Predictions of a model fitted to DFT for possibly hypothetical materials

Crystal; Symmetry; Functional; Bulk modulus [GPa]
Ti5Si2P2; P-1; ML-r²SCAN; 146